Estimated by a model fitted to DFT

{"formula": "W5Si3(101) on HfIr3(111)", "xc": "surrogate r²SCAN+rVV10", "ideal work of separation (W_sep) [J/m²]": 4.98}
{"formula": "P4/mbm V3B2(100) on P-6m2 WN(10-10)", "xc": "surrogate r²SCAN+rVV10", "ideal work of separation (W_sep) [J/m²]": 4.27}
{"formula": "Fm-3m Ni(111) on P63/mmc ZrNi3(0001)", "xc": "surrogate r²SCAN+rVV10", "ideal work of separation (W_sep) [J/m²]": 4.29}
{"formula": "PrMg(110) on Cr5B3(001)", "xc": "surrogate r²SCAN+rVV10", "ideal work of separation (W_sep) [J/m²]": 3.29}
{"formula": "ZnFe2O4(100) on hexagonal ZnS(10-10) [4H polytype]", "xc": "surrogate r²SCAN+rVV10", "ideal work of separation (W_sep) [J/m²]": 0.95}
{"formula": "TiN(100) on LaGa2(10-12)", "xc": "surrogate r²SCAN+rVV10", "ideal work of separation (W_sep) [J/m²]": 1.58}
{"formula": "P63/mmc Be(0001) on R-3m Ba3Nb2O8(0001)", "xc": "surrogate r²SCAN+rVV10", "remark": "this method failed a lab check: work of separation", "ideal work of separation (W_sep) [J/m²]": 0.44}
{"formula": "Nb3Se4(10-10) on LaH2(111)", "xc": "surrogate r²SCAN+rVV10", "ideal work of separation (W_sep) [J/m²]": 1.39}
{"formula": "ZnGeN2(010) on Cr2O3(01-12)", "xc": "surrogate r²SCAN+rVV10", "ideal work of separation (W_sep) [J/m²]": 3.07}
{"formula": "BaBr2(100) on PbBr2(100)", "xc": "surrogate r²SCAN+rVV10", "ideal work of separation (W_sep) [J/m²]": 0.77}
{"formula": "NbO(110) on Fe3Al(100)", "xc": "surrogate r²SCAN+rVV10", "ideal work of separation (W_sep) [J/m²]": 3.14}
{"formula": "K(110) in contact with CaTiO3(001)", "xc": "surrogate r²SCAN+rVV10", "remark": "this method failed a lab check: a work of adhesion's change between two substrates", "separation work [J/m²]": 0.65}